Estimates from a network trained on simulations for known or invented materials (not simulated directly)

Calculations on Ga₅Y₃S₁₂ in No. 11 with ML-r²SCAN yield a tensile modulus of 74 GPa. With ML-r²SCAN, we obtain for AgLi₃O₂ in No. 72 an index of refraction (n) of 2.05. Calculations on Y₂Tb₂Ge₂C in No. 12 with ML-r²SCAN yield a bulk modulus B of 77 GPa. With ML-r²SCAN, we obtain for WCu5Ga6 in Cmmm an RMS Fermi velocity of 7.40 ×10⁵ m/s.